Estimated by a model fitted to DFT

| Formula | Theory | Remark | Work of separation [J/m²] |
|---|---|---|---|
| P-6m2 ZrTe(10-10) on R-3m Sr2NI(10-14) | ML-r²SCAN+rVV10 | this method failed a lab check: work of separation | 0.43 |
| I4_1/a CaMoO4(101)/Fm-3m Li3Sb(100) junction | ML-r²SCAN+rVV10 | - | 1.39 |